Estimates for ideal, clean interfaces

W(111) [Im-3m] deposited on cubic Pt(100)
functional: ML-estimated r2SCAN+rVV10
work of separation W_sep: 5.8 J m⁻²

trigonal CaMg2Bi2(0001) deposited on monoclinic Bi2In4S9(100)
functional: ML-estimated r2SCAN+rVV10
work of separation W_sep: 0.51 J m⁻²

trigonal PdTe2(0001) deposited on tetragonal Ga2Te5(100)
functional: ML-estimated r2SCAN+rVV10
remark: this method failed a lab check: work of separation
work of separation W_sep: 0.3 J m⁻²

cubic LaMg2(100) deposited on cubic NaBr(110)
functional: ML-estimated r2SCAN+rVV10
remark: this method failed a lab check: work of separation
work of separation W_sep: 0.67 J m⁻²

monoclinic Sr2Ru3O10(10-1) deposited on cubic BaNbO3(100)
functional: ML-estimated r2SCAN+rVV10
work of separation W_sep: 3.48 J m⁻²

hexagonal Hf5Si3(10-10) deposited on monoclinic Cu2SiSe3(010)
functional: ML-estimated r2SCAN+rVV10
remark: this method failed a lab check: work of separation
work of separation W_sep: 2.87 J m⁻²

cubic ThRh3(100) deposited on tetragonal MnGa(001)
functional: ML-estimated r2SCAN+rVV10
work of separation W_sep: 4.8 J m⁻²

hexagonal Mg(0001) deposited on tetragonal NaMgAs(101)
functional: ML-estimated r2SCAN+rVV10
remark: this method failed a lab check: work of separation
work of separation W_sep: 0.54 J m⁻²

cubic NbO(110) deposited on tetragonal Sn(110)
functional: ML-estimated r2SCAN+rVV10
work of separation W_sep: 1.97 J m⁻²

P63/mmc Lu(0001) on Fd-3m Fe3O4(100)
functional: ML-estimated r2SCAN+rVV10
work of separation W_sep: 3.5 J m⁻²

monoclinic NdSe2(100) deposited on cubic MgRh2O4(100)
functional: ML-estimated r2SCAN+rVV10
work of separation W_sep: 2.36 J m⁻²

P63/mmc PtSb(10-10) on Pm-3m TbHg(100)
functional: ML-estimated r2SCAN+rVV10
work of separation W_sep: 2.69 J m⁻²